Machine-learning estimates, not calculations

Within ML-r2SCAN+rVV10, AlSb (111)A covered by rhombohedral Ga2O3 (0001) is found to have a work of separation per unit area of 1.8 J/m².
Within ML-r2SCAN+rVV10, PbF4 (001) covered by ZrC (100) (remark: this method failed a lab check: work of separation) is found to have a work of separation per unit area of 3.1 J/m².
cubic CdSe (100) covered by In2Si2O7 (110) was studied in ML-r2SCAN+rVV10, where its work of separation per unit area equals 0.6 J/m².
Im-3m Ta(100) on Pna21 CdP2(100) was studied in ML-r2SCAN+rVV10 (remark: this method failed a lab check: work of separation), where its work of separation per unit area equals 3.1 J/m².
Pt2Si (112) covered by Rh (100) was studied in ML-r2SCAN+rVV10, where its work of separation per unit area equals 4.1 J/m².
TiN (100) covered by V3Ge (100) was studied in ML-r2SCAN+rVV10, where its work of separation per unit area equals 2.7 J/m².
TiIr3 (100) covered by CoGe (100) was studied in ML-r2SCAN+rVV10, where its work of separation per unit area equals 4.2 J/m².
Cu2SnS3 (010) covered by HfPdSn (110) was studied in ML-r2SCAN+rVV10, where its work of separation per unit area equals 2.3 J/m².